Machine-learning estimates, not calculations

Within ML-estimated HSE06, an extra Ni atom between lattice sites in the first coordination shell of Sb occupying one C site in 4H-SiC is found to have a binding energy evaluated at mid-gap of 0.27 eV.